Surrogate-model predictions

When substitutional Ti on the Hf sublattice beside a S atom occupying an O site in HfO2 (space group Pca21) is calculated with surrogate HSE06, the binding energy for S_O(+2) + Ti_Hf(0) → S_O–Ti_Hf(+2) is 1.01 eV.

When a complex of B substituting for Zr and Y on the Zr site in ZrSiO4 (space group I41/amd) is calculated with ML-predicted HSE06, the binding energy (positive if they attract) (Fermi level at the valence band's top) is 0.89 eV.

We ran surrogate HSE06 on a complex of In on the Si sublattice and a vacancy on the N sublattice at nearest-neighbour separation in β-Si3N4 and found that its binding energy for E_F pinned at the valence band's top is 2.75 eV.

When B on Ga's site next to La on Ga's site in wurtzite GaN (space group P63mc) is calculated with ML-HSE06, the binding energy (positive if they attract) (B_Ga(0) + La_Ga(+1) → B_Ga–La_Ga(+1)) is 0.91 eV.

We ran surrogate DFT-HSE06 on a vanadium interstitial defect next to Sn substituting for La in hexagonal lanthana (space group P-3m1) and found that its pairing energy (neutral defects, positive if bound) is 2.23 eV.

When the Bi_Ge-Se_Ge complex in diamond-cubic Ge (space group Fd-3m) is calculated with ML-HSE06, the pair binding energy at total charge +1 is 0.63 eV.

We ran ML-estimated HSE06 on C on Ga's site next to Zn on Ga's site in β-Ga2O3 and found that its binding energy (positive if they attract) (between neutral defects) is 3.95 eV.

When the 1NN complex of N occupying one O site with the Al-on-Zn substitution in wurtzite ZnO (space group P63mc) is calculated with estimated HSE06, the binding energy of the pair in charge state +1 is 0.03 eV.

We ran surrogate HSE06 on a nearest-neighbor pair of an extra, interstitial Cr atom and substitutional Mn on the Al sublattice in w-AlN and found that its binding energy associated with Mn_Al(+1) + Cr_i(+2) → Mn_Al–Cr_i(+3) is -0.21 eV.

We ran ML-estimated HSE06 on Cl at an interstitial site in the first coordination shell of Ag at a site normally held by Mg in MgO (space group Fm-3m) and found that its binding energy in the neutral charge state is 1.86 eV.

We ran ML-predicted HSE06 on Pd on Si's site next to interstitial C in diamond cubic Si (space group Fd-3m) and found that its binding energy (positive if they attract) (Pd_Si(+1) + C_i(0) → Pd_Si–C_i(+1)) is 1.42 eV.

We ran ML-estimated HSE06 on Sn on In's site next to interstitial K in InGaZnO4 (space group P2/m) (an ordered alloy) and found that its complex binding energy with E_F at the valence band's top is -0.39 eV.

We ran estimated HSE06 on a vacant As site as a nearest neighbour of the Se_As substitutional defect in zinc-blende GaAs (space group F-43m) and found that its binding energy (positive if they attract) (Se_As(+1) + v_As(+1) → Se_As–v_As(+2)) is -0.04 eV.

When the 1NN complex of the Re_Zr substitutional defect with As substituting for Hf in Hf0.5Zr0.5O2 in hafnia's polar orthorhombic form, with Hf and Zr in alternate (001) planes is calculated with estimated HSE06, the binding energy, neutral complex from neutral partners is 0.94 eV.

We ran surrogate HSE06 on sulfur substituting for oxygen next to interstitial cobalt in C-type Y2O3 and found that its equilibrium binding energy at mid-gap is 0.33 eV.

We ran surrogate HSE06 on Cu on Al's site next to interstitial O in α-Al2O3 and found that its binding energy of the -2 complex is 0.65 eV.